Neural-network predictions:

ordered InTe1.5Se0.5Au (Pm, No. 6) was studied in ML-r²SCAN, where its size of hydrostatic d equals 6.25 pC/N. Within ML-r²SCAN, Sr3Fe3SbIr2O14 (P321, No. 150) is found to have a size of hydrostatic d of 0.05 pC/N. Within ML-r2SCAN+rVV10 and r2SCAN, ZrGeSeS3 (Cmc21, No. 36) is found to have a size of hydrostatic d of 2.99 pC/N. Within ML-r²SCAN, BaAsP (C2, No. 5) is found to have a size of hydrostatic d of 0.75 pC/N.